Rough figures, taken from calculations and perturbed at random

Q: What does approximate HSE give for a pair made of Sr incorporated on the Hf sublattice and a missing O atom in baddeleyite-type hafnium oxide (remark: at or just beyond a band edge in HSE06)?
A: The transition level below conduction band (-2/-3) is 0.09 eV.

Q: What does approximate HSE give for N vacancy in wurtzite GaN [P63mc]?
A: The transition level below conduction band (+3/+1) is 2.91 eV.

Task: estimate the approximate HSE result for Sr on Hf's site next to W on Hf's site in HfZrO4 [Pc] (an ordered alloy) (remark: some electrons of Sr_Hf–W_Hf(-5) may be the host's own; Sr_Hf–W_Hf(-5) may not be converged; some electrons of Sr_Hf–W_Hf(-6) may be the host's own; Sr_Hf–W_Hf(-6) may not be converged).
Answer: transition level below conduction band (-5/-6) -0.08 eV

Q: What does approximate HSE give for the C self-interstitial in 4H-silicon carbide?
A: The transition level below conduction band (+2/+1) is 2.42 eV.

Task: estimate the approximate HSE result for a pair made of F incorporated on the O sublattice and La incorporated on the Hf sublattice in hafnium silicate [I41/amd].
Answer: transition level below conduction band (+1/0) 7.42 eV

Q: What does approximate HSE give for a pair made of Ca incorporated on the Al sublattice and a missing N atom in wurtzite aluminum nitride [P63mc]?
A: The transition level below conduction band (0/-1) is 1.43 eV.

Task: estimate the approximate HSE result for a pair made of the O self-interstitial and the O self-interstitial in α-quartz silica [P3221].
Answer: transition level below conduction band (-1/-2) 2.83 eV

Q: What does approximate HSE give for S on N's site in BN [F-43m] (remark: at or just beyond a band edge in HSE06)?
A: The transition level below conduction band (+1/-1) is -0.07 eV.